Estimates for ideal, clean interfaces

Calculations on Pm-3m Ni3Si(110) on P42/mnm SnO2(101) with estimated r²SCAN+rVV10 (remark: this method failed a lab check: work of separation) yield a work of separation of 2.5 J/m^2. With estimated r²SCAN+rVV10, we obtain for LaPb$_{3}$(110) deposited on Rb$_{2}$PbCl$_{6}$(110) (remark: this method failed a lab check: work of separation) a work of separation of 1.5 J/m^2. Calculations on Ho(0001) deposited on cubic HfO$_{2}$(111) with estimated r²SCAN+rVV10 (remark: this method failed a lab check: work of separation) yield a work of separation of 2.1 J/m^2. With estimated r²SCAN+rVV10, we obtain for Ti$_{3}$AlC$_{2}$(0001) deposited on K$_{3}$Sb(10$\bar{1}$0) (remark: this method failed a lab check: work of separation) a work of separation of 1 J/m^2.